crystal, space group, functional, remark, result
Ti4ZnSi2Al4, Cmmm, ML-DFT-r2SCAN, -, estimated band gap 0.00 eV
BiScO3/PbZr0.25Ti0.75O3 heterojunction on BaSnO3(001), -, an ML model of a dielectric-dependent hybrid with spin–orbit coupling, this method failed a lab check, hole barrier from the first layer into the second -0.20 eV